We used a machine-learned model to estimate what the named method would give for every value below; these are not calculations or measurements. Some random noise has been added.

For the separation energy per unit area (after relaxation, impurity kept on the side that minimizes the energy) of Ru(0001) on lithium niobate-type LiTaO3(10-10) with 7.1e14 atoms/cm² of O between them (remark: this method failed a lab check: a work of adhesion's change between two substrates), estimated r2SCAN+rVV10 yields 0.79 J/m².
This section concerns interstitial N held at a single Se4V defect in Ge (Fd-3m), whose trap binding energy (last interstitial only, all species neutral, positive if trapped) in estimated HSE06 is 1.41 eV.
For a system consisting of a film of NiAl(110) on rhombohedral oxyfluoride-type YOF(0001) with 2.0 atoms of C per square nanometre at the interface (remark: this method failed a lab check: a work of adhesion's change between two substrates), the estimated r2SCAN+rVV10 relaxed work of separation is 0.36 J/m2.
For a layer of Mo(110) on a substrate of pseudobrookite-type Ta3N5(110) with F at a dose of 1.8e14 cm^-2 sandwiched between them (remark: not checked against measurements), we find the estimated r2SCAN impurity-modified work of separation to be 1.9 J/m2.
Estimated pairwise binding energy for Ba at a site normally held by Ge next to Ti at a site normally held by Ge in rutile GeO2 (remark: all defects neutral) (estimated HSE06): 0.3 eV.
Density functional theory with estimated r2SCAN puts the dopant segregation energy (positive if the dopant prefers the semiconductor interior to every interface site) for the ScSi/Ge(001) heterointerface hosting C at an interstitial site (remark: an idealized interface) at -3.67 eV.
Within the estimated r2SCAN approximation, the interfacial segregation energy (energy at the preferred interface site, taking the semiconductor interior as zero) for Sb on a host lattice site at the junction of Ni and SiGe(110) (remark: an idealized interface) takes the value -0.90 eV.
Property: incremental interstitial binding energy; system: the complex formed when an interstitial Nb atom joins a vacancy decorated with two S on adjacent substitutional sites in silicon (remark: all defects neutral); estimated HSE06 value: 2.0 eV.
For a pair of adjacent defects in rock-salt MgO comprising an extra Sc atom between lattice sites and substitutional Te on the O site, estimated HSE06 gives the pair binding energy (neutral charge states, negative if unbound) as about 1.8 eV.
Estimated binding energy (energy released when two neutral defects form a neutral pair) for the Cr interstitial paired with substitutional Au on the Si site at nearest-neighbour distance in SiGe (F-43m) (estimated HSE06): 1.8 eV.
Within the estimated HSE06 approximation, the capture energy (drop in energy on adding one neutral interstitial to the neutral cluster) for the complex formed when a single Pd interstitial joins a cluster of two Al substituted next to a vacancy in Ge (Fd-3m) takes the value about 3.4 eV.
Based on estimated r2SCAN, the relaxed work of separation (impurity left on the energetically preferred surface) for the In(101)/rock salt-type VN(001) junction incorporating Si impurities at 1.4e15 cm⁻² (remark: not checked against measurements) is estimated at 0.5 J/m2.
The predicted pair binding energy (neutral charge states, negative if unbound) for an extra Ni atom between lattice sites with a substitutional Cu atom as its nearest neighbour in germanium, using estimated HSE06, is 1.49 eV.
Within estimated HSE06, the pair binding energy (neutral charge states, negative if unbound) for the first-neighbour pair formed by one Hf atom in place of a host Mo atom and a single H adatom in monolayer MoSe2 comes to 2.2 eV.
If you need the segregation energy (energy change on moving the dopant from inside the semiconductor to its most stable interface site) for the Ti interstitial at the interface of Hf4CuSi4 on Si(001) (remark: an idealized interface), estimated r2SCAN gives -2.1 eV.
